# Values estimated by a neural network

When CuMg14GaO16 (Pmmm, no. 47) is calculated with ML-DFT-r2SCAN, the bulk modulus B0 is 166 GPa.

We ran ML-DFT-r2SCAN on Mn7Ga2CuGe2 (I422, no. 97) and found that its bulk modulus B0 is 88 GPa.

When Y6Ag16In7 (Fm-3m) is calculated with ML-DFT-r2SCAN, the bulk modulus B0 is 83 GPa.

When RbTl(OH)4 (Amm2) is calculated with ML-DFT-r2SCAN, the bulk modulus B0 is 41 GPa.

We ran ML-DFT-r2SCAN on Cr4Ir3 (R-3, no. 148) and found that its bulk modulus B0 is 202 GPa.

When LaPd9In2 (P4/mmm, no. 123) is calculated with ML-DFT-r2SCAN, the bulk modulus B0 is 143 GPa.

We ran ML-DFT-r2SCAN on Sr5ZnIn4 (P4/mmm, no. 123) and found that its bulk modulus B0 is 30 GPa.

We ran ML-DFT-r2SCAN on BeSi2O5 (P2/c, no. 13) and found that its bulk modulus B0 is 65 GPa.